Estimated by a model fitted to DFT

ML-predicted r²SCAN+rVV10 predicts that a film of Co2FeSi(111) on Ge(111) (remark: this method failed a lab check: work of separation) has a work of separation W_sep of 3.34 J/m2. ML-predicted r²SCAN+rVV10 predicts that a film of InBi(001) on CaTiO3(010) (remark: this method failed a lab check: work of separation) has a work of separation W_sep of 0.43 J/m2. ML-predicted r²SCAN+rVV10 gives Pm-3n V3Si(111) on P63/mmc Ta2GaC(0001) a work of separation W_sep of 4.51 J/m2. ML-predicted r²SCAN+rVV10 gives a film of HfGe2(010) on CrSi2(10-10) (remark: this method failed a lab check: work of separation) a work of separation W_sep of 3.33 J/m2.